Surrogate-model predictions

monoclinic Pt₃Si(101̄)/cubic KBr(100) by surrogate r2SCAN+rVV10 (remark: this method failed a lab check: work of separation) → work of separation W_sep 0.64 J m⁻²